# A fitted model's guesses for known or invented materials (not first-principles results)

ML-r2SCAN+rVV10 with HSE06 band edges run on BaTe2 (101) [I4/mcm] on top of KLaO2 (0001) [R-3m] finished: VBO (BaTe2 relative to KLaO2) = 0.01 eV
ML-r2SCAN+rVV10 with HSE06 band edges run on KF (100) [Fm-3m] on top of InGaP2 (112) [P-4m2] [zincblende (110)] finished: VBO (KF relative to InGaP2) = -4.07 eV
ML-r2SCAN+rVV10 with HSE06 band edges run on C2/m Ga2O3(100) on Cmc21 Si2N2O(010) finished: VBO (Ga2O3 relative to Si2N2O) = -1.54 eV
ML-r2SCAN+rVV10 with HSE06 band edges run on ThOSe (001) [P4/nmm] on top of LaVO4 (001) [P2_1/c] finished: VBO (ThOSe relative to LaVO4) = 2.75 eV
ML-r2SCAN+rVV10 with HSE06 band edges run on Fm-3m CaF2(110) on Fm-3m RbCl(100), fit 4 finished: VBO (CaF2 relative to RbCl) = -1.86 eV
ML-r2SCAN+rVV10 with HSE06 band edges run on MoS2 (0001) [P6_3/mmc] on top of RbLaO2 (0001) [R-3m], fit 3 finished: VBO (MoS2 relative to RbLaO2) = -0.36 eV
ML-r2SCAN+rVV10 with HSE06 band edges run on R-3c Cr2O3(0001) on F-43m BAs(110) finished: VBO (Cr2O3 relative to BAs) = -1.72 eV
ML-r2SCAN+rVV10 with HSE06 band edges run on I4/m Ga2Te5(101) on F-43m AlP(110) finished: VBO (Ga2Te5 relative to AlP) = 0.68 eV
ML-r2SCAN+rVV10 with HSE06 band edges run on CdP2 (100) [Pna2_1] on top of MgO2H2 (0001) [P-3m1] finished: VBO (CdP2 relative to MgO2H2) = 2.00 eV
ML-r2SCAN+rVV10 with HSE06 band edges run on PbTe (100) [Fm-3m] on top of PbZrO3 (001) [Pbam] finished: VBO (PbTe relative to PbZrO3) = 1.93 eV
ML-r2SCAN+rVV10 with HSE06 band edges run on SrBiO3 (10-1) [P2_1/c] on top of CdS (10-10) [P6_3mc] finished: VBO (SrBiO3 relative to CdS) = 0.53 eV
ML-r2SCAN+rVV10 with HSE06 band edges run on HfSe2 (0001) [P-3m1] on top of Si (100) [Fd-3m] finished: VBO (HfSe2 relative to Si) = -0.16 eV
ML-r2SCAN+rVV10 with HSE06 band edges run on Bi2Te2S (0001) [R-3m] on top of NdNbS4 (010) [C2/c] (remark: 4f levels left out) finished: VBO (Bi2Te2S relative to NdNbS4) = 1.28 eV
ML-r2SCAN+rVV10 with HSE06 band edges run on Pb2OClF (111) [Cmme] on top of AlN (11-20) [P6_3mc] finished: VBO (Pb2OClF relative to AlN) = -0.15 eV
ML-r2SCAN+rVV10 with HSE06 band edges run on ZrO2 (111) [Fm-3m] on top of AgAlS2 (101) [I-42d] finished: VBO (ZrO2 relative to AgAlS2) = -2.30 eV
ML-r2SCAN+rVV10 with HSE06 band edges run on LiH (100) [Fm-3m] on top of CaF2 (111) [Fm-3m] finished: VBO (LiH relative to CaF2) = 4.94 eV
ML-r2SCAN+rVV10 with HSE06 band edges run on Fm-3m BaF2(111) on P-3m1 PtS2(0001) finished: VBO (BaF2 relative to PtS2) = -3.20 eV
ML-r2SCAN+rVV10 with HSE06 band edges run on LaTaO4 (100) [P2_1/c] on top of SiO2 (01-11) [P3_221] finished: VBO (LaTaO4 relative to SiO2) = 0.90 eV
ML-r2SCAN+rVV10 with HSE06 band edges run on CsICl2 (01-12) [R-3m] on top of NaInSe2 (10-14) [R-3m] finished: VBO (CsICl2 relative to NaInSe2) = -1.26 eV
ML-r2SCAN+rVV10 with HSE06 band edges run on Ge (110) [Fd-3m] on top of KH (100) [Fm-3m] finished: VBO (Ge relative to KH) = 1.49 eV
ML-r2SCAN+rVV10 with HSE06 band edges run on Rb2HgO2 (001) [I4/mmm] on top of BaSnO3 (100) [Pm-3m], fit 3 finished: VBO (Rb2HgO2 relative to BaSnO3) = -0.57 eV
ML-r2SCAN+rVV10 with HSE06 band edges run on SiO2 (110) [I-42d] on top of Bi2Te2Se (0001) [R-3m] finished: VBO (SiO2 relative to Bi2Te2Se) = -3.62 eV
ML-r2SCAN+rVV10 with HSE06 band edges run on ScAlN2 (010) [Pmc2_1] [wurtzite (10-10)] on top of Al5C3N (0001) [P6_3/mmc] finished: VBO (ScAlN2 relative to Al5C3N) = -0.68 eV
ML-r2SCAN+rVV10 with HSE06 band edges run on KTbS2 (0001) [R-3m] on top of TiO2 (101) [I4_1/amd] (remark: 4f levels left out) finished: VBO (KTbS2 relative to TiO2) = 3.20 eV